Estimates for ideal, clean interfaces

P4/mmm TiAl(101) on R-3c Al2O3(0001) by estimated r2SCAN+rVV10 (remark: this method failed a lab check: work of separation) -> work of interfacial separation 1.54 J/m2
film of P6_3mc Ru7B3 (10-10) on Pnma Ir2Si (001) by estimated r2SCAN+rVV10 -> work of interfacial separation 4.38 J/m2
film of Fm-3m HgPo (110) on Ama2 Sr2GeSe4 (100) by estimated r2SCAN+rVV10 (remark: this method failed a lab check: work of separation) -> work of interfacial separation 0.68 J/m2
film of P6_3/mmc Cd (0001) on Pnma Mg2SiO4 (100) by estimated r2SCAN+rVV10 (remark: this method failed a lab check: work of separation) -> work of interfacial separation 0.63 J/m2
film of I4/mmm VNi3 (101) on P4_2/nmc HgI2 (001) by estimated r2SCAN+rVV10 (remark: this method failed a lab check: work of separation) -> work of interfacial separation 2.17 J/m2
film of R-3m KErTe2 (10-14) on P-3m1 La2O2S (01-11) by estimated r2SCAN+rVV10 -> work of interfacial separation 0.61 J/m2
Pmmn Ag3Sn(001) on C2/m Hf2Te(001) by estimated r2SCAN+rVV10 -> work of interfacial separation 1.16 J/m2
film of R3m NiS (11-20) on P6/mmm NdGa2 (10-11) by estimated r2SCAN+rVV10 -> work of interfacial separation 2.09 J/m2
I-4 ZnGa2Se4(100) on I41/amd TiO2(112) by estimated r2SCAN+rVV10 -> work of interfacial separation 0.48 J/m2
P63/mmc SrIn2P2(0001) on Cmc21 Ag5SbS4(110) by estimated r2SCAN+rVV10 -> work of interfacial separation 1.37 J/m2
film of Fm-3m CoSi2 (111) on Cmcm BaPdS2 (110) by estimated r2SCAN+rVV10 (remark: this method failed a lab check: work of separation) -> work of interfacial separation 0.76 J/m2
LiF (110) (rock salt structure) with a Pt (001) overlayer by estimated r2SCAN+rVV10 (remark: this method failed a lab check: a work of adhesion's change between two substrates) -> work of separation (WoS) 0.6 J/m2